Predictions of a model fitted to DFT for known or invented materials (not first-principles results):

We ran ML-r²SCAN+rVV10 on orthorhombic Ge2ON2(110) with a tetragonal BaTiO3(110) overlayer (remark: this method failed a lab check) and found that its work of separation is 1.5 J/m².